{"compound": "(001) Ga2GeSe surface", "space_group": "I-42d", "system": "from the bulk band edges", "method": "ML-HSE06 hybrid DFT", "electron affinity [eV]": 3.8}